* Ta3WB4 (space group Amm2): ML-DFT (r2SCAN) shear sound velocity 3.95 km/s
* Ag4MgSr5 (space group Ia-3): ML-DFT (r2SCAN) bulk modulus 25 GPa
* YNaSe2 (space group R-3m), temperature: 300 K: ML-r2SCAN+rVV10 frequency ω at which the normalized cumulative κL reaches 90% 137 cm⁻¹
* Ga4V3Al2 (space group P2_1/c): ML-DFT (r2SCAN) ρλ product along the best axis 31.6 ×10⁻¹⁶ Ω m²
* TeS2O6 (space group Pbcn): ML-r2SCAN+U estimated Eg (direct) 3.60 eV
* Pd7Ba2Ge12 (space group P-6): ML-DFT (r2SCAN) longitudinal sound velocity vL 4.23 km/s
* NbYbNi2O6 (space group P2_1/c), temperature: 300 K: ML-DFT (r2SCAN) lattice thermal conductivity (kL) 4.1 W/m·K
* KAgP2Cl4 (space group Ccce): ML-r2SCAN+rVV10 energy separation between the two highest valence bands 0.006 eV
* SrCl2 (space group R-3m): ML-r2SCAN+U+rVV10 shifted to the HSE06 gap ordinary index no at 589 nm (E ⊥ c) 1.69
* F7Au2 (space group P-3m1): ML-DFT (r2SCAN) Poisson coefficient 0.334
* Sn8Ga9In4Mn (space group P2/m): ML-DFT (r2SCAN) figure of merit ρ0λ 18.6 ×10⁻¹⁶ Ω m²
* Cu4PSe4I (space group I-4): ML-hybrid DFT (HSE06) refractive index 3.01